| Compound | Symmetry | Case | Functional | Remark | Result |
|---|---|---|---|---|---|
| Ba₅Zn₂In | I4/m | - | ML-r2SCAN meta-GGA | - | energy of formation -0.22 eV/atom |
| TiRu(SO₄)₂ | C2/m | - | ML-r²SCAN and HSE06 | - | electronic permittivity 3.94 |
| Pa₂Tl₃In₂AgS₈ | P2/m | - | ML-r²SCAN+rVV10 and HSE06 | - | electronic permittivity 8.3 |
| KMg₂Ga₄Ge₂P₁₃ | P1̄ | (101) surface | ML-r²SCAN+rVV10 | - | ionization energy 4.39 eV |
| junction between LaGaₓSc₁₋ₓO₃ (x = 0.25) and BaTiO₃, coherently strained to (001)-oriented CaZrO₃ | - | - | an ML model of a dielectric-dependent hybrid + SOC | this method failed a lab check | hole barrier from the first layer into the second -0.29 eV |
| CsThTe₂F | P2₁/m | - | ML-r²SCAN+rVV10 | - | energy of formation -2.24 eV/atom |
| Y₂O₂(SeN₂) | P3̄m1 | - | ML-DD-r²SCANH with spin-orbit coupling | - | estimated band gap 3.52 eV |
| FrBiO₂ | C2/m | - | ML-HSE06 hybrid DFT | - | estimated band gap 3.42 eV |
| K₁₄Cd₇In₂Te₁₉ | Pmmn | - | ML-r²SCAN+rVV10 | - | shear modulus 10.3 GPa |
| LaB₃Cr₄O₁₂ | Im3̄ | - | ML-r²SCAN+U | - | bulk modulus 213 GPa |
| NaSb(PO4)2 | R-3 | - | ML-r²SCAN+rVV10 | - | energy of formation -2.15 eV/atom |
| P63mc BeO(10-10) on Fm-3m LaN(100) | - | - | ML-r²SCAN+rVV10 with HSE06 band edges | - | valence offset (film less substrate) -3.72 eV |
| CaGd3Pu4N8 | I4/mmm | neutral N vacancy, N-rich | ML-r2SCAN meta-GGA | - | defect formation energy 2.83 eV |
| Wadsley–Roth Nb₁₂WO₃₃ | - | (101̄) surface | ML-r²SCAN+rVV10 | - | ionization energy 6.44 eV |
| glassy germanium-arsenic-tellurium-sulfur (18 at.% Ge, 28 at.% As, 38 at.% Te and 16 at.% S) | - | - | an ML model of a learned potential | - | density 4.67 g/cm³ |
| bilayer HfNI | - | - | ML-r²SCAN+rVV10 | this method failed a lab check | work of separation 0.277 J/m² |
| Ca5Al2N2 | Pbam | (100) surface | ML-r2SCAN meta-GGA | - | work function 2.84 eV |
| amorphous Sb93Na7 oxide | - | - | ML-r2SCAN meta-GGA | a learned potential made the glass | static dielectric constant 14.4 |
| amorphous Zr55Hf24Ba21 oxide | - | - | ML-r²SCAN with HSE06's shift | a learned potential made the glass; this method failed a lab check | estimated Tauc gap 5.27 eV |
| ML InSe in contact with In(101) | - | - | ML-r²SCAN+rVV10 with HSE06 band edges | this method failed a lab check | electron barrier 0.11 eV |
| Pd₆Ga₂Co | Fm3̄m | neutral Ga-site vacancy, gallium-rich environment | ML-r2SCAN meta-GGA | - | defect formation energy 2.83 eV |
| Si₁₄H₁₅Cl₂HgO₃ | P1̄ | - | ML-r²SCAN+rVV10 | - | hole mass 2.96 m_e |
| I4/mmm NbPd3(001) on Pnma ThS2(001) | - | - | ML-r²SCAN+rVV10 | this method failed a lab check | work of separation 2.23 J/m² |
| K₄La₃B₃C₄N₂ | C2 | - | ML-r²SCAN, quasi-harmonic to first order | - | mean linear thermal expansion at 300 K by r2SCAN 14.4 10⁻⁶/K |